Values estimated by a neural network for real and hypothetical materials.

With ML-r2SCAN+rVV10, we obtain for HfRu2Se6 in Pmn2_1 a hole mass of 1.48 m0.
Calculations on BaPtO3 in Pbca with ML-r2SCAN+rVV10, averaged at 300 K yield a ⟨mh*⟩ of 3.5 m0.